Machine-learning estimates for possibly hypothetical materials (not simulated directly):

We ran ML-r2SCAN+rVV10 on melt-quenched amorphous Al–B–Ca–O (24.8 at.% Al, 9.9 at.% B, 6.6 at.% Ca and 58.7 at.% O) (remark: a learned potential made the glass) and found that its density is 2.8 g/cm³.

We ran ML-DFT (r2SCAN) on melt-quenched amorphous Ca–B–O–N (31.9 at.% Ca, 16.4 at.% B, 41.8 at.% O and 9.8 at.% N) (remark: a learned potential made the glass) and found that its static dielectric constant is 12.